Approximate values from a learned model for materials that may not exist

[ML-r2SCAN+rVV10 with HSE06 band edges] TaTe2 (20-1)/tetragonal CaF2 (101) Schottky contact (remark: this method failed a lab check): ΦBn = 4.56 eV
[ML-HSE06] amorphous Si18Te58O24 (remark: a learned potential made the glass): estimated energy gap excluding band tails = 1.83 eV
[ML-DD-RSH-CAM] Ga10Ge3Mg3P16 (space group No. 218), vanadium substituting for magnesium (remark: further charges may be stable): (+1/0) level relative to the valence band maximum = 0.97 eV
[ML-HSE06] Sc6TeSe3 (space group P21/m): estimated E_gap = 0.00 eV
[ML-r2SCAN] Co5MnPt4(100) surface (space group No. 11): meta-GGA (r2SCAN) adsorption energy for *H = -0.51 eV
[ML-r2SCAN+rVV10] non-crystalline C20H17Si63 (2.034 g/cm3) (remark: a learned potential made the glass): elastic modulus (E) = 91 GPa
[ML-r2SCAN with HSE06 band edges] YF3 (yttrium fluoride) (space group No. 62), point defect F_i (remark: further charges may be stable): (0/-1) level relative to the valence band maximum = 3.07 eV
[ML-r2SCAN] AgBa2Mg3(10-11) surface (space group No. 143): NH3 adsorption energy (r2SCAN) = -0.73 eV
[ML-r2SCAN] CuP2Ti6 (space group No. 189): plasma energy ħω_p = 2.73 eV
[ML-HSE06] PbGeSe2 (space group R-3m), (0001) surface, from the bulk band edges: ionization potential = 4.01 eV
[ML-HSE06] Hf2O5S2Tb2 (space group No. 139) (remark: without LO-TO splitting): maximum zone-center phonon frequency (no LO-TO splitting) = 897 cm⁻¹
[ML-HSE06] Au5SbSr6 (space group No. 71): estimated E_gap = 0.00 eV
[an ML model of a dielectric-dependent hybrid + SOC] β-(In0.125Ga0.875)2O3/β-(In0.25Ga0.75)2O3 heterojunction (substrate: β-Al0.5Ga1.5O3(010)) (remark: this method failed a lab check): valence band step from β-In0.5Ga1.5O3 to β-In0.25Ga1.75O3 = -0.08 eV
[ML-r2SCAN] Ti2W5 (space group No. 12): K0 = 244 GPa
[ML-r2SCAN] O8Sc4Zr (space group No. 108): optical dielectric constant calculated with r2SCAN = 4.39
[ML-r2SCAN] CGaRuSc2 (space group No. 123): estimated E_gap = 0.00 eV
[ML-r2SCAN] ScSr4In5 (space group Imm2): elastic shear modulus = 19.3 GPa
[ML-r2SCAN] NSr3 (space group No. 193): intrinsic resistivity at 300 K = 16.4 μΩ cm
[ML-r2SCAN] amorphous SiO2/HfO2 with an oxide layer of 50% Sc and 50% Y (remark: a learned potential made the glass; this method failed a lab check; the HfO2 is largely crystalline): threshold voltage shift ΔVth = -0.261 V
[ML-r2SCAN] amorphous SiO2/HfO2 with an oxide layer of 75% Nb and 25% Nd (remark: a learned potential made the glass; this method failed a lab check; the HfO2 is largely crystalline): threshold voltage shift ΔVth = -0.239 V
[ML-r2SCAN+rVV10 with HSE06 band edges] Zr-terminated CaZrO3 (010)/Pb (001) interface: ΦBn = 2.17 eV
[ML-r2SCAN+rVV10 with HSE06 band edges] 1L-MoSe2 on a Bi (01-12) electrode (remark: this method failed a lab check): ΦBn = 0.55 eV
[ML-r2SCAN] CrSe3Th (space group No. 62): heat of formation = -1.51 eV per atom
[ML-HSE06] Ge3Se2Te4Zn3 (space group No. 4): estimated E_gap = 1.29 eV
[ML-HSE06] NaPH2 (sodium dihydrogen phosphide) (space group No. 15), (001)-oriented surface, from the bulk band edges: ionization potential = 4.89 eV
[ML-r2SCAN] a-Fe71B11Ti18 (remark: a learned potential made the glass): formation energy E_f = 0.00 eV per atom
[ML-r2SCAN] ScBIr3C (space group P-62m): heat of formation = -0.51 eV per atom
[ML-r2SCAN] CdN2Si(101) surface (space group No. 122), from the bulk band edges: ionization potential = 4.76 eV
[ML-r2SCAN] TiZn3/β-Ga2O3 (001): specific interfacial energy = -0.86 J m-2
[ML-r2SCAN] HfI6O18Rb2 (space group No. 148): effective mass of electrons = 2.04 m_0
[ML-r2SCAN0] Be3O7Si2 (space group No. 4) (remark: without LO-TO splitting): maximum zone-center phonon frequency (no LO-TO splitting) = 1178 cm⁻¹
[ML-r2SCAN] MnZn3S4 (space group P-43m) (remark: without LO-TO splitting): maximum zone-center phonon frequency (no LO-TO splitting) = 328 cm⁻¹